A fitted model's guesses (not first-principles results).

* Sr2AlGe3(013) surface [Pnma, #62]: ML-DFT-r2SCAN surface energy 0.7 J/m²
* β-gallia-type Ga2O3 (100) covered by Be (0001): ML-r²SCAN+rVV10 with HSE06 band edges electron barrier 0.5 eV
* crystalline NbTa in contact with a-ZrO2: ML-DFT-r2SCAN (remark: a learned potential made the glass) unrelaxed work of separation 3.5 J/m²
* ScTe2(0001) surface [P-3m1, #164]: ML-vdW-DF-cx work function 5.9 eV
* BAsF3Br3 [P21, #4]: ML-r²SCAN+rVV10 predicted band gap 4.0 eV
* 6H-SiC (0001)/V5Si3 interface: ML-DFT-r2SCAN interface energy 2.7 J/m²
* KNbO3/PbTiO3 on a (001) AgNbO3 substrate: an ML model of a dielectric-dependent hybrid + SOC (remark: this method failed a lab check) electron barrier from the first layer into the second 0.6 eV
* Cu2Mg6Zn [P42/mnm, #136]: ML-DFT-r2SCAN predicted band gap 0.0 eV
* FeCo2Si on Si(111): ML-DFT-r2SCAN interface energy 2.0 J/m²
* MgCO3 (10−14) covered by NiAl (110): ML-r²SCAN+rVV10 with HSE06 band edges electron barrier 2.7 eV
* melt-quenched amorphous SiZrAlOx (Si:Zr:Al = 78:17:5): ML-r²SCAN+rVV10 (remark: a learned potential made the glass) Young's modulus 68 GPa
* melt-quenched amorphous Zr–O (92 at.% Zr and 8 at.% O, ρ = 2.725 g/cm³): ML-r²SCAN+rVV10 (remark: a learned potential made the glass) Young's modulus 99 GPa
* As4O10 [I-43m, #217]: ML-DD-RSH-CAM predicted band gap 6.2 eV
* HgBeS2(110) surface [I-42d, #122]: ML-DFT-r2SCAN surface energy 0.4 J/m²
* melt-quenched amorphous AlLaHfOx (Al:La:Hf = 39:35:26): ML-r²SCAN with HSE06's shift (remark: a learned potential made the glass; this method failed a lab check) predicted Tauc gap 5.7 eV
* CsPaCrN4(10-14) surface [R3, #146]: ML-r²SCAN+rVV10 surface energy 1.0 J/m²
* amorphous Bi53P38Al5N4 oxide: ML-r²SCAN+rVV10 (remark: a learned potential made the glass) Young's modulus 50 GPa
* crystalline Ru3Zr in contact with a-HfO2: ML-DFT-r2SCAN (remark: a learned potential made the glass; this method failed a lab check) effective work function 4.1 eV
* Ba6Ca4Ga6Si9Ge5 [Cmmm, #65]: ML-DFT-r2SCAN formation energy -0.5 eV per atom
* SrAl2GeO3N2 [P212121, #19]: ML-DFT-r2SCAN mean electron effective mass 0.4 electron masses
* Mg2Zr3MnGe3Ir4 [R3, #146]: ML-r²SCAN, quasi-harmonic to first order mean linear thermal expansion at 300 K by r2SCAN 9 10⁻⁶/K
* amorphous Zr68Lu32 oxide: ML-r²SCAN with HSE06's shift (remark: a learned potential made the glass; this method failed a lab check) predicted Tauc gap 5.2 eV
* Ca2Ru3O8 [C2/m, #12]: ML-r²SCAN and HSE06 static dielectric constant 13
* Ba4Sr8Ta2Nb4O27 [P-1, #2]: ML-DFT-HSE06 predicted band gap 4.4 eV